Estimated by a model fitted to DFT

film of CuAl (11-2) on Sn (110) by ML-r2SCAN+rVV10 => interface separation energy 2.04 J/m2
film of CrB (111) on ZrAl3 (001) by ML-r2SCAN+rVV10 => interface separation energy 3.64 J/m2
Pm-3m VTc(110) on Cmcm NiB(111) by ML-r2SCAN+rVV10 => interface separation energy 4.96 J/m2
film of Pd (100) on bcc W (100) by ML-r2SCAN+rVV10 => interface separation energy 5.23 J/m2
Pm-3n Mo3Ge(111) on Cmcm CaSO4(100) by ML-r2SCAN+rVV10 (remark: this method failed a lab check: work of separation) => interface separation energy 0.81 J/m2
Cr (110)/Ti-terminated Ti2SnC (0001) (211 MAX structure) by ML-r2SCAN+rVV10 (remark: this method has passed no lab check, and failed one on pairs that react) => work of interfacial separation per unit area 4.47 J/m2
Fm-3m CoSi2(111) on P63/mmc SrCuAs(10-12) by ML-r2SCAN+rVV10 (remark: this method failed a lab check: work of separation) => interface separation energy 1.6 J/m2
film of Y2BiO2 (101) on TiRu (100) by ML-r2SCAN+rVV10 => interface separation energy 2.3 J/m2
film of HfSiO4 (110) on Li3Sb (100) by ML-r2SCAN+rVV10 => interface separation energy 0.76 J/m2
film of Y3Ge5 (011) on CdSnP2 (100) by ML-r2SCAN+rVV10 (remark: this method failed a lab check: work of separation) => interface separation energy 1.29 J/m2
film of Cu3PSe4 (010) on SnS2 (0001) by ML-r2SCAN+rVV10 => interface separation energy 0.32 J/m2
Fddd TiSi2(111) on I4/mmm Gd2BiO2(101) by ML-r2SCAN+rVV10 => interface separation energy 1.32 J/m2
film of Ge (111) on Rb2O (100) by ML-r2SCAN+rVV10 => interface separation energy 0.58 J/m2
film of AgLaOS (102) on CsPbCl3 (100) by ML-r2SCAN+rVV10 => interface separation energy 0.75 J/m2
Ag (001)/NbB (010) (CrB structure) by ML-r2SCAN+rVV10 (remark: this method has passed no lab check, and failed one on pairs that react) => work of interfacial separation per unit area 2.76 J/m2
film of Ta5Si3 (110) on SrSb2O6 (10-11) by ML-r2SCAN+rVV10 (remark: this method failed a lab check: work of separation) => interface separation energy 3.18 J/m2
film of Cr3Si (110) on ScSi (111) by ML-r2SCAN+rVV10 => interface separation energy 4.14 J/m2
Sr (111)/NaTaO3 (010) (orthorhombic perovskite structure) by ML-r2SCAN+rVV10 (remark: this method failed a lab check: a work of adhesion's change between two substrates) => work of interfacial separation per unit area 0.96 J/m2
Pm-3m CuAu3(100) on F-43m ZnSe(100) by ML-r2SCAN+rVV10 (remark: this method failed a lab check: work of separation) => interface separation energy 1.41 J/m2
film of BaMg2P2 (0001) on TiS2 (0001) by ML-r2SCAN+rVV10 => interface separation energy 0.72 J/m2
film of YCuO2 (11-20) on ZnO (10-10) by ML-r2SCAN+rVV10 => interface separation energy 1.55 J/m2
film of Ba2PCl (0001) on AlO2H (100) by ML-r2SCAN+rVV10 => interface separation energy 0.28 J/m2
film of ScSb (100) on NdB6 (111) by ML-r2SCAN+rVV10 => interface separation energy 1 J/m2
film of TaNi2 (110) on Si (111) by ML-r2SCAN+rVV10 (remark: this method failed a lab check: work of separation) => interface separation energy 3.71 J/m2